Surrogate-model predictions for possibly hypothetical materials:

compound & space group & theory & remark & predicted bandgap energy [eV] \\
\hline
orthorhombic Ac2Lu2TiZn2O10 & Pnma, no. 62 & ML-r2SCAN meta-GGA & - & 2.72 \\
RbLiNpCl6 & P-31c & ML-r2SCAN+rVV10 & - & 1.86 \\
orthorhombic N2Pr & Pnma, no. 62 & ML-r2SCAN meta-GGA & 4f levels left out & 0.00 \\
orthorhombic Zr6Pd5Zn & Immm, no. 71 & ML-r2SCAN meta-GGA & - & 0.00 \\
triclinic AlCo3P4O16 & P1, no. 1 & ML-GGA-PBEsol & - & 0.27 \\
orthorhombic Ni2AgBi8 & Cmmm, no. 65 & ML-r2SCAN meta-GGA & - & 0.00 \\
orthorhombic InNi6GeSe2S2 & Pmn21, no. 31 & ML-GGA-PBEsol & - & 0.00 \\
trigonal Cu2Sn3Te5P2Pd3 & P-31c, no. 163 & ML-r2SCAN meta-GGA & - & 0.00 \\
Ba3AsCl3 & Pm-3m & ML-r2SCAN+rVV10 & - & 1.26 \\
cubic BaPtSi & P213, no. 198 & ML-r2SCAN meta-GGA & - & 0.00 \\
monoclinic FeIr3O6 & Pc, no. 7 & ML-r2SCANh & - & 1.18 \\
ZrMnNi2Ga2 & P-3m1 & ML-r2SCAN meta-GGA & - & 0.00 \\
rhombohedral Mg3BeS4 & R3m, no. 160 & ML-r2SCAN+rVV10 & - & 3.59 \\
cubic La3Zr3MnCo3Ir & P-43m, no. 215 & ML-r2SCAN meta-GGA & - & 0.00 \\
Ba6La2Au & Fm-3m & ML-r2SCAN+rVV10 & - & 0.00 \\
tetragonal Mn2NiAuN & P4/mmm, no. 123 & ML-r2SCAN meta-GGA & - & 0.00 \\